Learned estimates of DFT results.

CuGe₃Ir₂Sc₃ (Amm2) by ML-DFT (r2SCAN) -> Im ε_inter at ħω = 1.25 eV 25
Ir₆NiV (Fmmm) by ML-DFT (r2SCAN) -> Im ε_inter at ħω = 1.25 eV 67
Ru₃TaZn₂ (P4/mmm) by ML-DFT (r2SCAN) -> Im ε_inter at ħω = 1.25 eV 18
Hf₇Ru₃Ta₁₁ (C2/m) by ML-DFT (r2SCAN) -> Im ε_inter at ħω = 1.25 eV 36
CuGe₂Sc₃Si₃ (P6̄2m) by ML-DFT (r2SCAN) -> Im ε_inter at ħω = 1.25 eV 31
Ga₄In₃Sr (P4/mmm) by ML-DFT (r2SCAN) -> Im ε_inter at ħω = 1.25 eV 34
PSe₃Zr₄ (Pm3̄m) by ML-DFT (r2SCAN) -> Im ε_inter at ħω = 1.25 eV 16
Au₄PdZr₅ (P4/mmm) by ML-DFT (r2SCAN) -> Im ε_inter at ħω = 1.25 eV 19